Estimates, from a fitted model

ML-estimated formation enthalpy [eV per atom]:
TaGe: -0.33
LaInRh4: -0.52
PAu3: 0.02
Cs6Sr2Tl2Si5N12: -0.78
IrBr: -0.05
FeO3H3: -1.3
Sm2Hf2O7: -3.8
Pr2Ti2O7: -3.6